Surrogate-model predictions

We ran ML-r2SCAN+rVV10 on Si(100) [Fd-3m] covered by Po(100) [Pm-3m] (remark: this method failed a lab check: work of separation) and found that its separation work is 1.14 J/m^2.
When Pm-3n Mo3Si(100) on Fm-3m NaF(100) is calculated with ML-r2SCAN+rVV10 (remark: this method failed a lab check: work of separation), the separation work is 0.64 J/m^2.
We ran ML-r2SCAN+rVV10 on LaSb5O12(10-14) [R-3m] covered by MgNb2O6(010) [Pbcn] and found that its separation work is 0.56 J/m^2.
We ran ML-r2SCAN+rVV10 on Im-3m Fe(110) on Pm-3m TaIr3(100) and found that its separation work is 5.43 J/m^2.
When Cmcm ZrSi2(001) on P-4m2 Si3Ge(112) [diamond structure (110)] is calculated with ML-r2SCAN+rVV10 (remark: this method failed a lab check: work of separation), the separation work is 1.95 J/m^2.
When TiGa3(112) [I4/mmm] covered by PtSi(100) [Pnma] is calculated with ML-r2SCAN+rVV10, the separation work is 2.5 J/m^2.
When Pm-3m TbZn(110) on Pm-3n V3Sb(110) is calculated with ML-r2SCAN+rVV10, the separation work is 3.54 J/m^2.
When Nd2S3(101) [Pnma] covered by Cs2HgO2(110) [I4/mmm] is calculated with ML-r2SCAN+rVV10, the separation work is 0.88 J/m^2.